Estimates, from a fitted model

# ML-estimated elastic constant C11 [GPa]
ErCa: 39.4
Os2Rb3K4Br15: 18.6
WCr2Se6 (P42/mnm): 121
ScBr3 (scandium tribromide): 39.2
PbMg0.23Nb0.77O3: 150
K0.74Na0.26OH (Fm-3m): 52
Mg0.99Mn0.01O2Ag2: 164
MoC (molybdenum monocarbide): 618
Au0.96Fe0.04: 188
Al0.96Pt0.04 (Fm-3m): 131
Ca3Cu3O20Os4Tl4: 152
Hf3Cr2Si3O12 (Ia-3d): 314
TlPO3 (thallium(I) metaphosphate): 52
BiNaCs2Br6: 30.5
CrScY4O9: 262
Cu0.95Au0.05: 177
NaRb3Co2H8: 32.4
Mo3Bi7: 94
Fe0.84Sc0.16: 186
LuB2Rh2C: 297
CsMg0.7W1.3O6: 110
Li0.03Cr0.6Mo0.4O2: 299
Mg0.98Pb0.02: 60
MoBa3O6: 133
WMnMgC2O8: 201
Ba7Si6Ga6Se28: 60
Zr0.99Hf0.01: 143
AgMgBaCs3H8: 40.6
WNV: 551
ZnRb3Br5: 24.0
Pt0.46Mn0.54: 272
Co2Mn3Ge3O12: 224